Values estimated by a neural network.

Ir (Fm-3m), dilute Bi solute | ML-r2SCAN meta-GGA | enthalpy of dissolution of the solute from its elemental form 2.98 eV
elemental tin (#141), As in dilute solid solution | ML-r2SCAN meta-GGA | enthalpy of dissolution of the solute from its elemental form 0.23 eV